ordered Ti0.5Hf0.5O2 (F-43m), O vacancy by ML-r2SCAN with HSE06 band edges (remark: further charges may be stable) => (0/−) charge transition level above the VBM 5.05 eV